Surrogate-model predictions for possibly hypothetical materials (not simulated directly).

* I41/amd Zr9S2(101) on Cmmm BiTi8O7(010): ML-r²SCAN+rVV10 (remark: this method failed a lab check) work of separation 2.70 J/m²
* Os3Zr/HfO2: ML-r2SCAN (remark: a learned potential made the glass) unrelaxed work of separation 3.24 J/m²
* CPtV2(010) (Cmcm, #63): ML-r2SCAN work function 5.14 eV
* In3LaO6(100) (Cmc2_1, #36), from the bulk band edges: ML-HSE06 ionization potential 6.56 eV
* N8NbSc2Ti5 (I4/mmm, #139): ML-r2SCAN predicted band gap 0.00 eV
* amorphous Nb74Si26 oxide: ML-r²SCAN+rVV10 (remark: a learned potential made the glass) density 3.63 g/cm³
* RbScCr2O8·2H2O (P-1), (01-1) surface, from the bulk band edges: ML-HSE06 ionization potential 8.30 eV
* Au2B2MnP4 (Pnma, #62), neutral Mn vacancy (V_Mn), Mn-rich: ML-r2SCAN formation energy 2.44 eV
* CaMnO4Y (P2/m, #10): ML-r2SCAN bulk modulus 145 GPa
* a-Ti19.7Hf7.9La6.9O65.5: ML-r²SCAN+rVV10 (remark: a learned potential made the glass) Young's modulus 116 GPa
* GaLa(010) (Cmcm, #63): ML-r2SCAN work function 2.47 eV
* ordered Hf0.5Ti0.5As0.5P0.5 (P-3m1, #164): ML-r2SCAN formation energy -1.28 eV per atom